Estimated by a model fitted to DFT

According to estimated HSE06, the Mg_Si substitutional defect next to a single F atom replacing Si in 4H-SiC has a binding energy for F_Si(+1) + Mg_Si(-2) → F_Si–Mg_Si(-1) of 1.95 eV.
According to ML-HSE06, an extra, interstitial Be atom beside Hf on the Al site in theta-Al2O3 has a binding energy (positive if they attract) (Fermi level at mid-gap) of -1.02 eV.
According to estimated HSE06, phosphorus at an oxygen site next to zirconium in place of one silicon atom in alpha-quartz SiO2 has a complex binding energy with E_F at mid-gap of 0.33 eV.
According to surrogate HSE06, silver on the zirconium site next to an O_i interstitial in monoclinic ZrO2 has a binding energy at E_F = mid-gap of 0.25 eV.
According to ML-predicted HSE06, arsenic in place of one oxygen atom paired with a tantalum atom occupying a germanium site in rutile GeO2 has a defect-pair binding energy for As_O(0) + Ta_Ge(+1) → As_O–Ta_Ge(+1) of 0.01 eV.
At the ML-predicted HSE06 level, a nearest-neighbor pair of a Be_i interstitial and an aluminum atom occupying a gallium site in zinc-blende GaAs (space group F-43m) shows a binding energy with pair and constituents neutral of 0.15 eV.
At the ML-estimated HSE06 level, Be at an interstitial site and one S atom in place of a host N atom on neighbouring sites in wurtzite GaN (space group P63mc) shows a binding energy (positive if they attract) (S_N(+1) + Be_i(+2) + 2 e⁻ → S_N–Be_i(+1)) of -0.38 eV.
At the ML-predicted HSE06 level, the F_S-Sc_Mo pair in 2H-MoS2 (space group P63/mmc) shows a binding energy (positive if they attract) (F_S(0) + Sc_Mo(-2) → F_S–Sc_Mo(-2)) of 1.07 eV.
At the ML-predicted HSE06 level, the In_Ga-Te_O complex in β-Ga2O3 shows a pair binding energy at total charge 0 of -0.04 eV.
At the ML-estimated HSE06 level, a complex of silver on the zirconium site and titanium on the hafnium site in HfZrO4 (space group Pc) (an ordered alloy) shows a neutral complex dissociation energy of 0.38 eV.
At the ML-estimated HSE06 level, boron at a silicon site next to cadmium in place of one hafnium atom in zircon-type HfSiO4 shows a E_B (neutral) of 1.03 eV.
At the ML-predicted HSE06 level, C on La's site next to interstitial Cl in rhombohedral perovskite LaAlO3 shows a charge-neutral pair binding energy of 3.11 eV.
According to estimated HSE06, the first-neighbour pair formed by the Sr-on-Hf substitution and the Cd-on-Hf substitution in monoclinic HfO2 has a binding energy of the pair in charge state +1 of 0.86 eV.
At the ML-HSE06 level, the nearest-neighbour configuration of a single N atom replacing O and substitutional W on the Ce site in ceria (CeO2) shows an energy gain upon N_O(+4) + W_Ce(+2) → N_O–W_Ce(+6) of -0.27 eV.
According to estimated HSE06, the B_Sn-B_Sn pair in rutile SnO2 (space group P42/mnm) has a binding energy evaluated at the valence band's top of 1.59 eV.
At the ML-estimated HSE06 level, one La atom in place of a host C atom next to an empty C lattice site in C (space group Fd-3m) shows a complex binding energy with E_F at the valence band's top of 8.63 eV.